Approximate values: calculated results with some random noise added.

Within approximate r²SCAN, the unrelaxed work of adhesion for an IrZr electrode on amorphous HfO2 (remark: a learned potential made the glass) comes to about 3.27 J/m2.
Here the conduction-band offset (SnSb2Te4 minus Ta2O5) for rhombohedral SnSb2Te4(0001)/monoclinic Ta2O5(100) is given by approximate r2SCAN+rVV10 with HSE06 band edges as about -0.2 eV.
The predicted E_c − ε(0/-) for the fluorine–nitrogen complex (F_i–N_O) in bixbyite In2O3 (remark: N_O–F_i(0) can rearrange into a lower defect; the host may rearrange around N_O–F_i(0); N_O–F_i can rearrange into a lower defect), using approximate HSE06, is 0.4 eV.
For the barrier height Φ_Bp for tetragonal Fe2B(101)/orthorhombic Cu3PSe4(110) (remark: this method failed a lab check: a barrier's change between two metals on one substrate), the approximate r2SCAN+rVV10 with HSE06 band edges value is about 0.1 eV.
For 1L-phosphorene/1L-PtSeTe (remark: this method failed a lab check: barrier for holes), the valence-band offset (PtSeTe minus phosphorene) expected from approximate r2SCAN+rVV10 with HSE06 band edges is 0.58 eV.
Note that the approximate PBE0 E_b (energy cost of separating the pair) for (O_N–P_Si) (q = +2) formed from O_N (q = +1) + P_Si (q = +1) for O on N's site next to P on Si's site in beta-Si3N4 (P63/m) is about -1.43 eV.
For the valence-band offset (K2PdCl6 minus Ag2MoO4) of Fm-3m K2PdCl6(110) on Fd-3m Ag2MoO4(110), approximate r2SCAN+rVV10 with HSE06 band edges yields about -1.1 eV.
Next is the Fe-for-Al or Fe-for-Ga substitution at the heterointerface of AlAs on (001)-oriented GaAs (incorporated dose: 1.56x10^14 at/cm2), where approximate r²SCAN puts the partition energy E_part (in AlAs − in GaAs) at 0.03 eV.
Within the approximate r²SCAN approximation, the unrelaxed work of adhesion for a crystalline Pt3Mo electrode on amorphous Al2O3, with 7 interfacial O atoms per nm² (remark: a learned potential made the glass) takes the value about 1.92 J/m2.
The migration barrier along [0 0 1] obtained with approximate HSE06 for Au_i diffusion in β-Si3N4 (singly negative) is 0.1 eV.
Approximate LDA (VASP, on a learned potential's structure, mesh ang: 32) puts the ΔE_seg per defect for a Σ9(221) grain boundary in Cu with substitutional S at the tight site at -0.8 eV.
Density functional theory with approximate HSE06 puts the metastable ε(6+/5+) − E_v for the carbon–carbon complex (C_O–C_O) in bixbyite In2O3 (remark: C_O–C_O(+6) may not be converged; a level of C_O–C_O may be missing) at about 1.5 eV.
What does approximate r²SCAN give for the energy of the highest-lying transition state in which the impurity atom moves of Vac_Ga-mediated Si_Ga diffusion in zinc blende GaSb (doubly negative)? 2.01 eV.
Entry for Al_i diffusion in α-quartz GeO2 (triply positive): approximate HSE06 migration barrier along [0 0 1] = 0.2 eV.
